# Learned estimates of DFT results (not simulated directly)

With ML-DFT-PBEsol, we obtain for Na4LaNbO6 [C2] a B_0 of 72 GPa. Calculations on K3ScP2 [Ibam, no. 72] with ML-r2SCAN+rVV10 yield a B_0 of 24 GPa.